Estimated by a model fitted to DFT

formula & space group & system & method & remark & result \\
\hline
3C-SiC & F-43m & Be on Si's site next to interstitial O & ML-HSE06 & shallow levels aren't counted & E$_{c}$ − ε(−/0) 1.06 eV \\
sinoite (Si$_{2}$N$_{2}$O) & - & F–Na complex (F$_{N}$–Na$_{Si}$) & surrogate HSE06 & - & pairing energy (positive means attraction) for n-type limit, E$_{F}$ = E$_{c}$ -0.79 eV \\
wurtzite GaN & P6$_{3}$mc, #186 & Zr–Mn complex (Zr$_{Ga}$–Mn$_{i}$) & ML-HSE06 & shallow levels aren't counted & ε(3+/4+) − E$_{v}$ 0.09 eV \\
diamond cubic Si & Fd-3m, #227 & F–Pd complex (F$_{Si}$–Pd$_{Si}$) & surrogate HSE06 & shallow levels aren't counted & ε(0/+) − E$_{v}$ 0.64 eV \\
BN & F-43m, #216 & Ti–Na complex (Ti$_{B}$–Na$_{i}$) & surrogate HSE06 & shallow levels aren't counted & ε(−/0) − E$_{v}$ 5.75 eV \\
alpha-quartz SiO2 & P3221 & N on O's site next to interstitial Fe & ML-estimated HSE06 & - & pairing energy (positive means attraction) for (N$_{O}$–Fe$_{i}$)$^{-}$ formed from N$_{O}^{-}$ + Fe$_{i}^{0}$ 0.41 eV \\
zinc-blende GaSb & F-43m & Al on Ga's site next to interstitial C & ML-HSE06 & - & pairing energy (positive means attraction) for neutral pair from neutral constituents 0.37 eV \\
2H-MoS2 & P63/mmc & Si on Mo's site next to Sr on Mo's site & ML-predicted HSE06 & - & pairing energy (positive means attraction) for (Si$_{Mo}$–Sr$_{Mo}$)$^{3-}$ formed from Si$_{Mo}^{-}$ + Sr$_{Mo}^{2-}$ 0.08 eV \\